Neural-network predictions for real and hypothetical materials (not calculations):

Within ML-r²SCAN+rVV10 with HSE06 band edges, a PtSn(10$\bar{1}$1) [P6$_{3}$/mmc]/Pb$_{2}$ZrTiO$_{6}$(100) [I4mm] [perovskite (110)] stack (remark: this method failed a lab check) is found to have an electron Schottky barrier of 1.13 eV.
Within ML-r²SCAN, Ni$_{3}$Si on InAs(100) is found to have an interfacial energy σ of 1.25 J/m2.
NbV$_{3}$As$_{3}$Rh$_{3}$ in P3m1 was studied in ML-r²SCAN, where its Drude plasma frequency equals 1.93 eV.
the junction between β-Al$_{1.5}$In$_{0.25}$Ga$_{0.25}$O$_{3}$ and β-Al$_{0.5}$In$_{0.5}$GaO$_{3}$, (001) orientation, at the in-plane lattice constant of β-Al$_{0.25}$Ga$_{1.75}$O$_{3}$ was studied in an ML model of a dielectric-dependent hybrid with spin–orbit coupling (remark: this method failed a lab check), where its VBO (first layer relative to the second layer) equals -0.54 eV.
ZnRu$_{5}$Sc$_{2}$Si$_{2}$ in P4/mbm was studied in ML-r²SCAN, where its G-modulus equals 84 GPa.
Within ML-r²SCAN, crystalline MgOs on amorphous HfO2 (remark: a learned potential made the glass; this method failed a lab check) is found to have an effective work function of 3.81 eV.
glassy HfO$_{2}$-ZrO$_{2}$-Al$_{2}$O$_{3}$ (27 mol% ZrO$_{2}$ and 8.1 mol% Al$_{2}$O$_{3}$, balance HfO$_{2}$) was studied in ML-r²SCAN with HSE06's shift (remark: a learned potential made the glass; this method failed a lab check), where its predicted Tauc bandgap E$_{g}$ equals 5.34 eV.
Within ML-r²SCAN and r²SCAN+rVV10, CuCd$_{7}$Ca$_{16}$O$_{24}$ in Cmcm is found to have a high-frequency relative permittivity of 4.10.
La$_{3}$TaO$_{7}$(100) [Cmcm] on Ba$_{2}$ZnAs$_{2}$(110) [Ibam], fit 2 was studied in ML-r²SCAN+rVV10 (remark: this method failed a lab check), where its interface separation energy equals 1.19 J/m2.
Within ML-r²SCAN+rVV10 with HSE06 band edges, Fe on Mo's site in MoSe2 in R3m (in the growth that favours it most) (remark: further charges may be stable) is found to have a defect formation energy at mid-gap of 1.51 eV.
glassy Te$_{42}$Sb$_{31}$Ge$_{27}$ was studied in ML-r²SCAN with HSE06's shift (remark: a learned potential made the glass; this method failed a lab check), where its predicted Tauc bandgap E$_{g}$ equals 0.37 eV.
Within ML-r²SCAN+rVV10, AgRaSb in P6$_{3}$/mmc is found to have a bulk modulus B of 42.8 GPa.